Estimates for ideal, clean interfaces

When P63/mcm Y5Si3(0001) on Pm-3m LuPd(111) is calculated with ML-r2SCAN+rVV10, the ideal work of separation (W_sep) is 2.82 J m-2.
When NbRu(111) on a β-Co(111) substrate is calculated with ML-r2SCAN+rVV10, the ideal work of separation (W_sep) is 4.36 J m-2.